Machine-learning estimates, not calculations

When W on Hf's site next to interstitial C in HfO2 (Pca21) is calculated with ML-predicted HSE06, the binding energy (positive if they attract) (W_Hf(-1) + C_i(-2) → W_Hf–C_i(-3)) is 0.88 eV.

When the (B(C) + Mo(C)) complex in C (Fd3̄m) is calculated with estimated HSE06, the binding energy (positive if they attract) (between neutral defects) is 4.86 eV.

When the (Ge(Ga) + Liᵢ) complex in GaN is calculated with ML-predicted HSE06, the binding energy (positive if they attract) (Fermi level at the valence band's top) is -0.48 eV.

When the (Mg(Ga) + Mo(Ga)) complex in monoclinic Ga₂O₃ is calculated with ML-estimated HSE06, the binding energy (positive if they attract) (Mg_Ga(-1) + Mo_Ga(+3) → Mg_Ga–Mo_Ga(+2)) is 1.25 eV.

When the (Cᵢ + Oᵢ) complex in baddeleyite (ZrO₂) is calculated with ML-HSE06, the binding energy (positive if they attract) (C_i(+4) + O_i(0) → C_i–O_i(+4)) is 0.37 eV.

We ran ML-estimated HSE06 on the (Sc(Al) + Crᵢ) complex in AlN and found that its binding energy (positive if they attract) (between neutral defects) is 0.58 eV.

When the (Hf(Al) + Cᵢ) complex in alpha-Al₂O₃ is calculated with ML-HSE06, the binding energy (positive if they attract) (Hf_Al(+1) + C_i(+1) → Hf_Al–C_i(+2)) is -0.01 eV.

When the (S(Si) + Feᵢ) complex in Si is calculated with ML-estimated HSE06, the binding energy (positive if they attract) (S_Si(0) + Fe_i(0) → S_Si–Fe_i(0)) is 0.96 eV.